Output of a DFT surrogate for possibly hypothetical materials

amorphous B53Hf23Ag20Ti4 oxide; ML-r2SCAN (remark: a learned potential made the glass); static relative permittivity ε<sub>r</sub> 9.9
amorphous Ge<sub>25</sub>Te<sub>12</sub>Se<sub>44</sub>S<sub>19</sub>; ML-r2SCAN (remark: a learned potential made the glass); static relative permittivity ε<sub>r</sub> 8.5
amorphous Al13Sb11Te50Se26; ML-r2SCAN (remark: a learned potential made the glass); static relative permittivity ε<sub>r</sub> 26.3
amorphous 76SnO<sub>2</sub>·10.1In<sub>2</sub>O<sub>3</sub>·12.3HfO<sub>2</sub>·1.7Ga<sub>2</sub>O<sub>3</sub>; ML-r2SCAN (remark: a learned potential made the glass); static relative permittivity ε<sub>r</sub> 15.3
amorphous Ge<sub>16</sub>Si<sub>20</sub>Se<sub>50</sub>S<sub>14</sub>; ML-r2SCAN (remark: a learned potential made the glass); static relative permittivity ε<sub>r</sub> 7.5
amorphous Hf82Ti10Ta8 oxide; ML-r2SCAN (remark: a learned potential made the glass); static relative permittivity ε<sub>r</sub> 19.9
amorphous 27Al<sub>2</sub>O<sub>3</sub>·47.3SiO<sub>2</sub>·17.6HfO<sub>2</sub>·8.1B<sub>2</sub>O<sub>3</sub>; ML-r2SCAN (remark: a learned potential made the glass); static relative permittivity ε<sub>r</sub> 6.74
amorphous 48.8SnO<sub>2</sub>·19Ga<sub>2</sub>O<sub>3</sub>·32.1MgO; ML-r2SCAN (remark: a learned potential made the glass); static relative permittivity ε<sub>r</sub> 12.9
amorphous La<sub>0.54</sub>Al<sub>0.42</sub>Si<sub>0.04</sub>O<sub>1.163</sub>N<sub>0.238</sub>; ML-r2SCAN (remark: a learned potential made the glass); static relative permittivity ε<sub>r</sub> 19.0
amorphous 67SnO<sub>2</sub>·33ZrO<sub>2</sub>; ML-r2SCAN (remark: a learned potential made the glass); static relative permittivity ε<sub>r</sub> 16.6
amorphous Si<sub>63</sub>Te<sub>15</sub>Se<sub>9</sub>S<sub>13</sub>; ML-r2SCAN (remark: a learned potential made the glass); static relative permittivity ε<sub>r</sub> 10.8
amorphous Al43Zr34Hf23 oxynitride with 15% N; ML-r2SCAN (remark: a learned potential made the glass); static relative permittivity ε<sub>r</sub> 17.4